ML-r2SCAN+rVV10 gives melt-quenched amorphous Sn$_{51}$As$_{40}$Te$_{9}$ (at.%) (remark: a learned potential made the glass) a formation energy of 0.0 eV/atom. ML-RPBE predicts that the Zr$_{4}$SiC$_{3}$(10$\bar{1}$2) surface (space group No. 194) has an adsorption energy of H by RPBE of -1.0 eV. ML-r2SCAN+U predicts that the double perovskite Ca$_{2}$ScTaO$_{6}$(010) surface (from the bulk band edges) has an ionization potential of 7.0 eV. ML-r²SCAN gives the Ca-Y-Sn compound Ca$_{5}$YSn$_{6}$ (space group No. 65) a formation energy of -0.7 eV per atom. ML-r²SCAN predicts that melt-quenched amorphous WO$_{3}$ (remark: a learned potential made the glass) has a static dielectric constant of 13. ML-r²SCAN predicts that the (110) surface of BaSc7V7O28(SO4) (space group Fmm2) has a surface energy of 0.7 J/m². ML-r2SCAN+rVV10 predicts that Zr$_{2}$TiN$_{6}$O$_{15}$ (space group No. 1) has a bulk modulus of 31 GPa. ML-r²SCAN gives SrLa7Zn12In4 (space group P4/nmm) a shear modulus of 29 GPa. ML-r2SCAN with HSE06 band edges gives GaN(000$\bar{1}$) covered by TiB$_{2}$ (remark: this method failed a lab check) an electron barrier of 0.1 eV. ML-r2SCAN+rVV10 gives C$_{7}$H$_{5}$KO$_{5}$S (space group No. 2) (remark: without LO-TO splitting) a highest zone-center phonon frequency of 3312 cm⁻¹. ML-r2SCAN+rVV10 with HSE06 band edges predicts that monolayer WSSe (S side down) on TiS2 (remark: this method failed a lab check) has an electron barrier of 1.7 eV. ML-RPBE predicts that the (100) face of Ni-Zn-Al compound Ni$_{15}$ZnAl$_{4}$ (space group No. 123) has an adsorption energy of N by RPBE of -0.4 eV. ML-r²SCAN gives Zn$_{2}$GaTaO$_{6}$ (zinc gallium tantalum oxide) (space group No. 146) an electronic permittivity of 4.6. ML-HSE06 gives BaTi$_{5}$N$_{6}$ (barium titanium nitride) (space group No. 129) a predicted band gap of 0.0 eV. ML-r²SCAN predicts that CaH$_{2}$ (calcium hydride) (space group No. 62) (at 300 K) has an isotopically pure lattice thermal conductivity of 13 W/(m K). ML-HSE06 predicts that melt-quenched amorphous Ga$_{16}$Ge$_{10}$Si$_{9}$Se$_{65}$ (at.%) (remark: a learned potential made the glass) has a predicted gap without tail states of 2.3 eV. ML-r2SCAN+rVV10 gives Cr$_{2}$AlC(0001)/La$_{2}$Zr$_{2}$O$_{7}$(110) (remark: this method failed a lab check) a work of separation of 1.2 J/m². ML-RPBE predicts that the (11$\bar{2}$2) face of RuNb$_{4}$S$_{8}$ (ruthenium niobium sulfide) (space group No. 194) has an adsorption energy of H by RPBE of -0.3 eV. ML-r²SCAN gives Sc$_{6}$InBiBS (space group No. 225) a predicted band gap of 0.0 eV. ML-r²SCAN gives the (10-1) surface of ScCoGa (space group C2/m) a work function of 3.7 eV. ML-r2SCAN+U predicts that Ba$_{14}$Ca$_{7}$Ni$_{4}$O$_{29}$ (barium calcium nickel oxide) (space group No. 9) has a formation energy of -2.6 eV per atom. ML-r2SCAN+rVV10 gives VN(100)/HfPdSn(100) (remark: this method failed a lab check) a work of separation of 1.7 J/m². ML-HSE06 gives CaYMn$_{2}$O$_{6}$ (calcium yttrium manganese oxide) (space group No. 13) a predicted band gap of 0.0 eV. ML-r²SCAN predicts that the (0001) surface of Sc9C8Sn2 (space group R-3m) has a work function of 5.0 eV.